compound & symmetry & case & theory & result \\
\hline
C8H2I3NO4Pb & P3_1, No. 144 & T = 300 K & ML-r2SCAN+U & κ_L,c 0.81 W/(m K) \\
Ba8HSb5 & I-4, No. 82 & - & ML-r²SCAN & r2SCAN band gap without spin-orbit coupling 1.31 eV \\